{"formula": "DyPS₄", "sg": "I4₁/acd, No. 142", "case": "nitrogen replacing sulfur", "xc": "ML-r²SCAN with HSE06 band edges", "remark": "further charges may be stable; 4f levels left out", "(0/-1) defect level above the top of the valence band [eV]": 0.80}